Neural-network predictions for possibly hypothetical materials:

With ML-r2SCAN, we obtain for Pd2RhTi (P4/mmm, no. 123) a modulus of rigidity of 98 GPa.

With ML-r2SCAN, we obtain for RbDyMo2O8 (Pbcn) a modulus of rigidity of 19 GPa.

With ML-r2SCAN, we obtain for Sr2CPbN (Pm-3, no. 200) a modulus of rigidity of 24 GPa.

With ML-r2SCAN, we obtain for La2ScRhPd2Sn3 (Amm2) a modulus of rigidity of 42 GPa.

With ML-r2SCAN+rVV10, we obtain for Bi4In5Cr2YTe6Se (I4mm, no. 107) a modulus of rigidity of 25 GPa.

With ML-r2SCAN, we obtain for YKO2 (R-3m, no. 166) a modulus of rigidity of 55 GPa.

With ML-PBEsol, we obtain for Ga2La4O9 (P2_1/c, no. 14) a modulus of rigidity of 46 GPa.

With ML-r2SCAN, we obtain for Mg4TeSe3 (Pmn2_1, no. 31) a modulus of rigidity of 16 GPa.